These calculated values have been blurred a little, so none is exact

A complex of a substitutional sulfur impurity at the carbon site and a hydrogen interstitial defect in 4H-SiC [#186] was studied in approximate HSE06 (remark: S_C–H_i(+3) is lower with its parts further apart), where its binding energy (positive if they attract) (S_C(+2) + H_i(+1) → S_C–H_i(+3)) equals -0.67 eV.

Within approximate HSE06, a complex of an oxygen interstitial defect and an oxygen interstitial defect in β-Si3N4 (remark: O_i–O_i can rearrange into a lower defect) is found to have a binding energy (positive if they attract) (between neutral defects) of 1.07 eV.

A complex of a substitutional arsenic impurity and a substitutional phosphorus impurity in Si-I was studied in approximate HSE06, where its binding energy (positive if they attract) (Fermi level at the conduction band's bottom) equals 0.57 eV.

Within approximate HSE06, a complex of a substitutional germanium impurity at the zirconium site and a substitutional hafnium impurity at the zirconium site in monoclinic ZrO2 [#14] is found to have a binding energy (positive if they attract) (Ge_Zr(-2) + Hf_Zr(0) → Ge_Zr–Hf_Zr(-2)) of -0.49 eV.

Within approximate HSE06, a complex of a substitutional tungsten impurity at the hafnium site and the oxygen self-interstitial in monoclinic HfO2 (remark: the host may rearrange around W_Hf–O_i(-4)) is found to have a binding energy (positive if they attract) (W_Hf(-1) + O_i(-2) + e⁻ → W_Hf–O_i(-4)) of 0.23 eV.

Within approximate HSE06, a complex of a substitutional scandium impurity at the gallium site and a vacant gallium site in wurtzite GaN (remark: Sc_Ga–v_Ga can rearrange into a lower defect) is found to have a binding energy (positive if they attract) (Sc_Ga(0) + v_Ga(-2) → Sc_Ga–v_Ga(-2)) of 0.63 eV.

A complex of a substitutional lanthanum impurity at the aluminum site and a substitutional silicon impurity at the aluminum site in α-Al2O3 [#167] was studied in approximate HSE06, where its binding energy (positive if they attract) (La_Al(+2) + Si_Al(+1) → La_Al–Si_Al(+3)) equals -0.01 eV.